Estimated by a model fitted to DFT

compound  system  functional  result
cassiterite (tin dioxide)  C substituting for O paired with Ni in an interstitial position  surrogate HSE06  binding energy of the complex (positive if bound) for C_O^5+ + Ni_i^2+ → (C_O-Ni_i)^7+ -2.67 eV
GaAs (gallium arsenide)  Br substituting for As paired with O substituting for As  estimated HSE06  binding energy of the complex (positive if bound) for Br_As^0 + O_As^1- → (Br_As-O_As)^1- 0.64 eV
ferroelectric orthorhombic hafnium oxide  Al substituting for Hf paired with Lu substituting for Hf  ML-estimated HSE06  binding energy of the complex (positive if bound) for Al_Hf^1+ + Lu_Hf^1+ → (Al_Hf-Lu_Hf)^2+ 1.24 eV
4H-silicon carbide  In substituting for Si paired with Te substituting for Si  ML-HSE06  binding energy of the complex (positive if bound) for In_Si^1- + Te_Si^2+ → (In_Si-Te_Si)^1+ 0.81 eV